Surrogate-model predictions

HfO2 (Pca21), As migration by the vacancy mechanism, polar orthorhombic, on O's site, paired with a vacancy of O, charge +1 by ML-HSE06 -> migration barrier 2.16 eV
ZnGaInO<sub>4</sub> (P2/m, monoclinic), phosphorus diffusing interstitially, ordered crystalline, q = +1 by ML-estimated r²SCAN -> migration barrier 1.15 eV
Cu2O (Pn-3m), Co migration by the interstitial mechanism, cuprite, charge 0 by ML-r²SCAN -> migration barrier 0.53 eV
ZnTe (F-43m, cubic), palladium diffusing interstitially, zinc-blende, q = +2 by estimated r²SCAN -> migration barrier 0.69 eV
Co (P6<sub>3</sub>/mmc, hexagonal), vacancy-mediated arsenic diffusion on the cobalt sublattice, hcp by surrogate r²SCAN -> migration barrier 0.76 eV
Au (Fm-3m, cubic), vacancy-mediated indium diffusion on the gold sublattice, fcc by ML-predicted r²SCAN -> migration barrier 0.89 eV
BAs (F-43m, cubic), manganese diffusing interstitially, zinc-blende, q = +2 by surrogate HSE06 -> migration barrier 1.55 eV
ZrO<sub>2</sub> (P4<sub>2</sub>/nmc, tetragonal), iron diffusing interstitially, tetragonal, q = 0 by surrogate r²SCAN -> migration barrier 1.6 eV